Rough figures, taken from calculations and perturbed at random

| Formula | Symmetry | Case | Functional | Remark | Result |
|---|---|---|---|---|---|
| zincite (ZnO) | - | Cl on O's site next to Cu on Zn's site | approximate HSE06 | - | thermodynamic +1/0 level above the valence band 1.96 eV |
| rutile SnO2 | P42/mnm | complex of a single H interstitial and Ga at a site normally held by Sn at nearest-neighbour separation | approximate HSE06 | - | transition level above valence band (+1/0) 0.17 eV |
| diamond | - | vacant C site with a single H interstitial as its nearest neighbour | approximate HSE06 | - | -1/-2 level, VBM-referenced 4.39 eV |
| quartz (SiO2) | P3221 | Mg on Si's site next to interstitial H | approximate HSE06 | - | transition level for 0/-1 relative to the VBM 1.9 eV |
| 2H-AlN | - | nearest-neighbor pair of the Al vacancy and a Zn atom occupying an Al site | approximate HSE06 | Zn_Al–v_Al can rearrange into a lower defect | (-1/-2) level measured from the valence band maximum 1.96 eV |
| zinc-blende ZnS | - | complex of a single H interstitial and substitutional Ag on the Zn site at nearest-neighbour separation | approximate HSE06 | - | transition level for 0/-2 relative to the VBM 2.35 eV |
| beta-Si3N4 | - | vacancy left by a missing Si atom and O at an interstitial site side by side | approximate HSE06 | the host may rearrange around v_Si–O_i(-5); v_Si–O_i(-5) may not be converged; the host may rearrange around v_Si–O_i(-6); v_Si–O_i(-6) may not be converged; v_Si–O_i can rearrange into a lower defect | -5/-6 level relative to the VBM 3.92 eV |
| rhombohedral LaAlO3 | - | Ca_La substitution paired with Sr in place of one La atom | approximate HSE06 | - | transition level above valence band (+1/0) 0.62 eV |
| sphalerite ZnSe | - | nearest-neighbour configuration of Li substituting for Zn and a vacant Zn site | approximate HSE06 | Li_Zn–v_Zn can rearrange into a lower defect | -1/-2 thermodynamic level (from VBM) 0.9 eV |
| Cu2O | Pn-3m | first-neighbour pair formed by a vacancy on the O sublattice and Mg occupying one Cu site | approximate HSE06 | Mg_Cu–v_O(+1) has rearranged away from the named sites; Mg_Cu–v_O(0) has rearranged away from the named sites | thermodynamic charge transition level (+1/0) from the valence band 1.53 eV |
| h-BN | - | C replacing a B atom paired with a V_N vacancy | approximate HSE06 | C_B–v_N can rearrange into a lower defect | thermodynamic +1/0 level above the valence band 2.38 eV |
| bulk 2H-WS2 | - | nearest-neighbor pair of O on the S site and a C atom occupying a S site | approximate HSE06 | C_S–O_S(0) has its parts in two layers; C_S–O_S(-1) has its parts in two layers | transition level above valence band (0/-1) 0.53 eV |
| bulk 2H-MoS2 | - | nearest-neighbour configuration of Cl occupying one S site and Ti at a site normally held by Mo | approximate HSE06 | - | 0/-1 charge-state transition energy above the VBM 0.14 eV |
| α-Al2O3 | R-3c | C_O-Ga_Al complex | approximate HSE06 | C_O–Ga_Al(+6) may not be converged; C_O–Ga_Al(+4) may not be converged | thermodynamic charge transition level (+6/+4) from the valence band 1.04 eV |
| InGaZnO4 | P2/m | first-neighbour pair formed by Al on the Zn sublattice and a vacant O site, an ordered alloy | approximate HSE06 | - | thermodynamic +3/+1 level above the valence band 2.37 eV |
| wurtzite GaN | P63mc | Li occupying one Ga site and substitutional S on the N site on neighbouring sites | approximate HSE06 | - | position of the +1/0 level above the VBM 0.61 eV |
| 4H-silicon carbide | P6$_{3}$mc, hexagonal | defect pair of a C interstitial and a vanadium atom occupying a Si lattice site | approximate HSE06 | at or just beyond a band edge in HSE06 | (-/2-) level relative to the valence band maximum 3.08 eV |
| bixbyite In2O3 | - | nearest-neighbor pair of a hydrogen interstitial and carbon substituting for oxygen | approximate HSE06 | the host may rearrange around C_O–H_i(+3) | +3/+1 level, VBM-referenced 2.17 eV |
| hexagonal La2O3 | P-3m1 | oxygen atom at an interstitial site beside an yttrium atom occupying a lanthanum site | approximate HSE06 | - | 0/-2 ionization level above the VBM 2.28 eV |
| diamond cubic Si | Fd-3m | complex of Se in place of one Si atom and a Se atom occupying a Si site | approximate HSE06 | - | +2/+1 charge-state transition energy above the VBM 0.92 eV |
| MgO | Fm-3m | F in place of one O atom paired with a Sc atom occupying a Mg site | approximate HSE06 | - | E(+2/+1) − E_VBM 5.01 eV |
| HfO2 | Pca21 | single O vacancy immediately neighbouring the Y-on-Hf substitution | approximate HSE06 | - | ε(+2/+1) referenced to the valence band edge 0.76 eV |
| zinc-blende SiGe | - | boron in place of one silicon atom paired with a silicon vacancy, an ordered alloy | approximate HSE06 | B_Si–v_Si(+1) can rearrange into a lower defect; B_Si–v_Si can rearrange into a lower defect | ε(+1/0) − E_V 0.34 eV |
| CaF2 | Fm-3m | Na-on-Ca substitution next to the H interstitial | approximate HSE06 | - | ε(+1/0) referenced to the valence band edge 0.74 eV |
| Hf0.5Zr0.5O2 in hafnia's polar orthorhombic form, with Hf and Zr in alternate (001) planes | - | Ti on the Hf site | approximate HSE06 | the host may rearrange around Ti_Hf(+2) | transition level above valence band (+2/+1) 0.32 eV |
| monoclinic ZrO2 | - | nearest-neighbor pair of Cl on the O site and C substituting for O | approximate HSE06 | the host may rearrange around C_O–Cl_O(+7); C_O–Cl_O(+7) may not be converged; a level of C_O–Cl_O may be missing | +7/+4 charge-state transition energy above the VBM 2.53 eV |
| zinc-blende GaAs | F-43m | N in place of one As atom next to a missing As atom | approximate HSE06 | N_As–v_As can rearrange into a lower defect | transition level for +1/-1 relative to the VBM 0.9 eV |
| sinoite (Si2N2O) | - | Al on Si's site next to B on Si's site | approximate HSE06 | - | transition level above valence band (+1/0) 0.19 eV |
| cubic Y2O3 | - | complex of the V_O defect and substitutional F on the O site at nearest-neighbour separation | approximate HSE06 | F_O–v_O(-1) has rearranged away from the named sites | -1/-2 level relative to the VBM 5.35 eV |
| cubic InP | F-43m | Se on P's site next to Sn on In's site | approximate HSE06 | - | position of the +2/+1 level above the VBM 1.35 eV |